Calculated results with some random noise added

With approximate HSE06, we obtain for the C–Mg complex (C$_{\mathrm{O}}$–Mg$_{\mathrm{Hf}}$) in ferroelectric orthorhombic HfO$_{2}$ an E(4+/2+) - E$_{VBM}$ of 2.92 eV.

Calculations on Ge vacancy in diamond-cubic Ge (Fd-3m) with approximate HSE06 yield an E(0/−) - E$_{VBM}$ of 0.34 eV.

With approximate HSE06, we obtain for Sc on Zr's site next to Si on Zr's site in monoclinic ZrO2 (P21/c) (remark: some electrons of Sc_Zr–Si_Zr(-2) may be the host's own; some electrons of Sc_Zr–Si_Zr(-3) may be the host's own) an E(2−/3−) - E$_{VBM}$ of 4.82 eV.

Calculations on the C–N complex (C$_{\mathrm{i}}$–N$_{\mathrm{i}}$) in 4H-SiC with approximate HSE06 yield an E(+/−) - E$_{VBM}$ of 2.33 eV.

With approximate HSE06, we obtain for the O–N complex (O$_{\mathrm{N}}$–N$_{\mathrm{i}}$) in wurtzite GaN (P6$_{3}$mc, no. 186) (remark: the host may rearrange around O_N–N_i(+1)) an E(+/0) - E$_{VBM}$ of 1 eV.

Calculations on the Al–vacancy complex (Al$_{\mathrm{La}}$–v$_{\mathrm{La}}$) in hexagonal La$_{2}$O$_{3}$ (P$\bar{3}$m1, no. 164) with approximate HSE06 (remark: the host may rearrange around Al_La–v_La(-1); Al_La–v_La can rearrange into a lower defect) yield an E(−/3−) - E$_{VBM}$ of 1.64 eV.

Calculations on the N–vacancy complex (N$_{\mathrm{O}}$–v$_{\mathrm{Al}}$) in theta-Al$_{2}$O$_{3}$ with approximate HSE06 (remark: N_O–v_Al(-3) may not be converged; N_O–v_Al can rearrange into a lower defect) yield an E(2−/3−) - E$_{VBM}$ of 3.77 eV.

With approximate HSE06, we obtain for the S–Si complex (S$_{\mathrm{N}}$–Si$_{\mathrm{B}}$) in zinc-blende BN an E(2+/+) - E$_{VBM}$ of 4.01 eV.

With approximate HSE06, we obtain for the C–Cu complex (C$_{\mathrm{O}}$–Cu$_{\mathrm{i}}$) in low quartz (SiO$_{2}$) an E(+/0) - E$_{VBM}$ of 3.11 eV.

Calculations on the Ca–vacancy complex (Ca$_{\mathrm{Ga}}$–v$_{\mathrm{Ga}}$) in beta-Ga$_{2}$O$_{3}$ with approximate HSE06 (remark: Ca_Ga–v_Ga(+3) can rearrange into a lower defect; the host may rearrange around Ca_Ga–v_Ga(+3); Ca_Ga–v_Ga(0) can rearrange into a lower defect; Ca_Ga–v_Ga can rearrange into a lower defect) yield an E(3+/0) - E$_{VBM}$ of 1.12 eV.